Rough figures, taken from calculations and perturbed at random.

Result for the fluorine-tin pair (F_{i}–Sn_{Ge}) in diamond-cubic Ge, approximate HSE06 level, (+/-) charge transition level below the CBM: 0.74 eV.
Next is Sb for Ge in plane 3 (site 2, with 3 Ge and 1 Si as neighbours) at a contact of amorphous Ni0.50(Si,Ge)0.50 on Si0.5Ge0.5, sample 3, where approximate HSE06+SOC puts the electron barrier height shift at -0.3 eV.
For P63/mmc NbSe2(0001) on Fm-3m CaF2(111) (remark: this method failed a lab check: work of separation), the work of separation per unit area expected from approximate r²SCAN+rVV10 is about 0.04 J m-2.
The E_b for neutral pair from neutral constituents (positive if bound) for the titanium-sulfur pair (TiAl–SN) in wurtzite AlN, according to approximate HSE06, is about 2.00 eV.
The approximate r2SCAN number for the upper bound to the energy barrier for migration in three dimensions of interstitial ruthenium diffusion in rhombohedral Al2O3 (R-3c, no. 167, corundum, 2+ charge state) (remark: At the highest saddle the closed shell isn't the lowest electronic state) is about 5.22 eV.
The short answer is that the approximate r2SCAN lowest calculated energy vs. the NN pair (charge -1, separation 3.9 Å) for a vacancy of O next to a vacancy of Sc in cubic Sc2O3 (Ia-3) is 1.48 eV.
